Predictions of a model fitted to DFT for known or invented materials (not simulated directly)

| formula | symmetry | functional | mean electron effective mass [electron masses] |
|---|---|---|---|
| Fr<sub>3</sub>PaTe<sub>4</sub> | Cmmm, #65 | ML-r²SCAN+rVV10 | 7.4 |
| K3VO(CO3)(O2)2 | Cm | ML-DFT-r2SCAN | 14.7 |
| C<sub>3</sub>H<sub>5</sub>N<sub>13</sub>O<sub>2</sub> | C2/c, #15 | ML-r²SCAN+rVV10 | 11.6 |
| C<sub>17</sub>H<sub>19</sub>ClSe<sub>2</sub>S | Cmc2<sub>1</sub>, #36 | ML-r²SCAN+rVV10 | 3.9 |
| Hf3O7 | C2/c | ML-r²SCAN+U | 1.79 |
| Bi3SCl7 | P2/m | ML-r²SCAN+rVV10 | 0.59 |
| MgAl<sub>4</sub>CoSi<sub>2</sub>O<sub>12</sub> | C2/m, #12 | ML-DFT-r2SCAN | 34 |
| Ba<sub>2</sub>GeO<sub>4</sub> | Fddd, #70 | ML-DFT-r2SCAN | 0.45 |
| UTa<sub>7</sub>Cu<sub>2</sub>O<sub>21</sub> | C2/m, #12 | ML-r²SCAN+U | 1.55 |
| BaAgZnAlTe<sub>4</sub> | I-4, #82 | ML-r²SCAN+rVV10 | 0.30 |
| Nb5BaKSe11O3 | P-1 | ML-DFT-r2SCAN | 2.73 |
| K6MnH16Pt | R-3m, rhombohedral | ML-DFT-r2SCAN | 1.66 |
| Ir(SO4)2 | P1 | ML-r²SCAN+U | 15.1 |
| BaMoO<sub>3</sub>(SeO<sub>3</sub>) | P2<sub>1</sub>/c, #14 | ML-DFT-r2SCAN | 4.9 |
| YScIn2N4 | Pmc21 | ML-DFT-r2SCAN | 0.268 |
| ordered LaGa<sub>0.5</sub>Al<sub>0.5</sub>O<sub>3</sub> | R-3, #148 | ML-DFT-r2SCAN | 1.23 |
| Cs<sub>2</sub>CuAuO<sub>2</sub> | P4<sub>2</sub>/mnm, #136 | ML-r²SCAN+U | 0.78 |
| Mg<sub>2</sub>TiSnO<sub>6</sub> | R3, #146 | ML-DFT-r2SCAN | 2.57 |
| KZnP3O9 | R3 | ML-r²SCAN+rVV10 | 0.52 |
| Si<sub>16</sub>H<sub>24</sub>N<sub>2</sub>NiO<sub>14</sub>S<sub>2</sub> | P-1, #2 | ML-r²SCAN+rVV10 | 17.2 |
| SrZnS<sub>2</sub> | P4/mbm, #127 | ML-DFT-r2SCAN | 0.34 |
| SrCaScInTe<sub>4</sub> | P2/m, #10 | ML-DFT-r2SCAN | 0.59 |
| Ge2P2Se6 | R-3 | ML-r²SCAN+rVV10 | 0.42 |
| TlSnPS4 | Pna21 | ML-r²SCAN+rVV10 | 0.70 |
| RbLa<sub>2</sub>S<sub>3</sub>Cl | P2<sub>1</sub>/m, #11 | ML-DFT-r2SCAN | 1.01 |
| GaPF<sub>6</sub> | R-3, #148 | ML-DFT-r2SCAN | 0.97 |
| CaZrGeO<sub>5</sub> | P2<sub>1</sub>3, #198 | ML-DFT-r2SCAN | 0.57 |
| Rb<sub>3</sub>SrBi<sub>2</sub>O<sub>9</sub> | P2<sub>1</sub>, #4 | ML-DFT-r2SCAN | 8.7 |
| HgNb<sub>2</sub>O<sub>6</sub> | C2/m, #12 | ML-DFT-r2SCAN | 1.02 |
| Al5Sb2As3 | P-1 | ML-r²SCAN, without spin-orbit coupling, over all directions | 0.33 |
| Mg(OH)Cl | P6<sub>3</sub>mc, #186 | ML-DFT-r2SCAN | 0.40 |
| Fr<sub>2</sub>InSn<sub>2</sub>BrCl<sub>6</sub> | I4mm, #107 | ML-r²SCAN+rVV10 | 0.35 |